Machine-learning estimates, not calculations

## germanium, substitutional Ga atom complexed with an O interstitial (Ga_Ge–Oᵢ)
surrogate hybrid DFT (HSE06) results
E_bind for EF at the VBM (positive means attraction): 0.12 eV